Q: What does ML-r²SCAN give for La₂NiLiZn (P2₁/m, No. 11)?
A: The real permittivity ε′ at 633 nm is -5.5.

Task: estimate the ML-r²SCAN result for Mg₃Re₂Cu (Cmmm, No. 65).
Answer: real permittivity ε′ at 633 nm -0.3

Q: What does ML-r²SCAN give for EuCuCd (Pnma, No. 62)?
A: The real permittivity ε′ at 633 nm is -8.5.

Q: What does ML-r²SCAN give for Ta₅Mn₂V₅Cr₁₂ (C2, No. 5)?
A: The real permittivity ε′ at 633 nm is 8.8.

Task: estimate the ML-r²SCAN result for MgTa₃V₈Sn₄ (Pm, No. 6).
Answer: real permittivity ε′ at 633 nm 8.6

Task: estimate the ML-r²SCAN result for Sr₄AgGa₃ (Pmm2, No. 25).
Answer: real permittivity ε′ at 633 nm -3.4

Task: estimate the ML-r²SCAN result for Ba₂NiPd₆ (P-3m1, No. 164).
Answer: real permittivity ε′ at 633 nm 0.9

Q: What does ML-r²SCAN give for GaFe₉Si₂Tc₅ (P-6m2, No. 187)?
A: The real permittivity ε′ at 633 nm is -1.4.

Task: estimate the ML-r²SCAN result for LiTe2 (Pa-3).
Answer: real permittivity ε′ at 633 nm 4.2

Task: estimate the ML-r²SCAN result for Y3Pt2Au3 (Cmcm).
Answer: real permittivity ε′ at 633 nm -0.7

Task: estimate the ML-r²SCAN result for Pd₅AuGe₃ (P6₃/mcm, No. 193).
Answer: real permittivity ε′ at 633 nm -2.3

Q: What does ML-r²SCAN give for Y₆Cu₁₀Ni₁₀Pd (Cmmm, No. 65)?
A: The real permittivity ε′ at 633 nm is -7.0.